Formula  Space group  Theory  Result
Pd₄ScSi₂Zr  Amm2, no. 38  ML-r2SCAN  permittivity at 633 nm (ε1) 6.3
HoNNdY₂  P4/mmm, no. 123  ML-r2SCAN  Young's modulus 110 GPa